Ni₂Sc₂O₅ [Cmc2₁, No. 36], neutral O vacancy, O-rich | ML-r²SCAN+U | defect formation energy 5.15 eV
Ti3As3N [Cmcm], neutral N vacancy, N-rich | ML-DFT-r2SCAN | defect formation energy 2.91 eV
Mg₆Fe₇Ge₁₆ [Fm3̄m, No. 225], neutral Mg vacancy, Mg-rich | ML-DFT-r2SCAN | defect formation energy 1.04 eV
Zn₂GaPN₄ [Pc, No. 7], neutral Zn vacancy, Zn-rich | ML-DFT-r2SCAN | defect formation energy 4.88 eV
Ti₂₄Nb₂O₅₃ [C2, No. 5], neutral O vacancy, O-rich | ML-r²SCAN+U | defect formation energy 1.59 eV
HfSc₂N [Cmmm, No. 65], neutral N vacancy, N-rich | ML-DFT-r2SCAN | defect formation energy 4.64 eV
Sr₂Ir₃O₉ [I23, No. 197], neutral Sr vacancy, Sr-rich | ML-DFT-r2SCAN | defect formation energy 7.76 eV
Hf₄RuN₅ [I4/m, No. 87], neutral N vacancy, N-rich | ML-DFT-r2SCAN | defect formation energy 1.79 eV